## rhombohedral titanium cobalt zinc germanide Ti4Co8Zn3Ge (space group R-3m, No. 166)
ML-r²SCAN results
net magnetic moment μ: 0.001 Bohr magnetons per atom